Machine-learning estimates, not calculations

With surrogate HSE, we obtain for a nearest-neighbor As_Si–Va_Si pair in β-Si3N4 (remark: shallow levels aren't counted) a (+1/0) donor level below the conduction band of 5.4 eV. Calculations on Ge on C's site next to Mg on Si's site in 4H-SiC [P63mc] with ML-HSE (remark: shallow levels aren't counted) yield a (0/-1) acceptor level above the valence band of 1.1 eV. With ML-estimated r²SCAN, we obtain for migration of the Br_O–Va_O pair in hafnium oxide (HfO2) [P21/c, No. 14] (monoclinic, q = +3) a migration barrier of 2.4 eV. Calculations on a nearest-neighbor Li_Mg–N_O pair in periclase (MgO) with surrogate HSE (remark: shallow levels aren't counted) yield a (+2/0) transition level above the valence band of 1.08 eV. Calculations on B on Be's site next to Si on Be's site in wurtzite BeO [P63mc] with ML-estimated HSE (remark: shallow levels aren't counted) yield a (+1/-1) transition level above the valence band of 7.06 eV. With surrogate HSE, we obtain for interstitial Mn (Mn_i) diffusion in GeO2 [P3121, No. 152] (α-quartz, q = +3) a migration barrier of 0.36 eV. Calculations on migration of the Ca_Cd–Va_Cd pair in cadmium telluride (CdTe) [F-43m, No. 216] (zinc-blende, q = -2) with estimated r²SCAN yield a migration barrier of 1.3 eV. Calculations on migration of the N_Si–Va_Si pair in Si [Fd-3m, No. 227] (diamond-cubic, q = +1) with ML-estimated HSE yield a migration barrier of 2.93 eV. With ML-estimated HSE, we obtain for C on S's site next to interstitial vanadium (V, which isn't a vacancy) in zinc-blende ZnS [F-43m] (remark: shallow levels aren't counted) a (+1/0) donor level above the valence band of 1.12 eV. With ML-estimated HSE, we obtain for C on O's site next to Mo on Ga's site in β-Ga2O3 [C2/m] (remark: shallow levels aren't counted) a (+2/+1) double donor level above the valence band of 2.09 eV. With surrogate HSE, we obtain for a nearest-neighbor Ca_B–In_B pair in h-BN (remark: shallow levels aren't counted) a (0/-1) acceptor level above the valence band of 2.52 eV. Calculations on a nearest-neighbor B_Al–La_Al pair in α-Al2O3 [R-3c, No. 167] with ML-estimated HSE yield a binding energy (positive means attraction) for B_Al^• + La_Al^• -> (B_Al-La_Al)^•• of 0.76 eV. Calculations on P on Ga's site next to interstitial Be in wurtzite GaN [P63mc] with ML-estimated HSE yield a binding energy (positive means attraction) for P_Ga^× + Be_i^•• -> (P_Ga-Be_i)^•• of 1.14 eV. With surrogate HSE, we obtain for a nearest-neighbor Sn_Ge–Be_i pair in alpha-Ge a binding energy (positive means attraction) for Sn_Ge^× + Be_i^× -> (Sn_Ge-Be_i)^× of 0.16 eV. With ML-HSE, we obtain for a nearest-neighbor S_O–O_i pair in c-In2O3 a binding energy (positive means attraction) for S_O^× + O_i^× -> (S_O-O_i)^× of 0.95 eV. With estimated HSE, we obtain for La on In's site next to Mg on Ga's site in CuAu-I ordered InGaAs2 [P-4m2] (an ordered alloy) a binding energy (positive means attraction) for La_In^× + Mg_Ga′ -> (La_In-Mg_Ga)′ of -0.05 eV.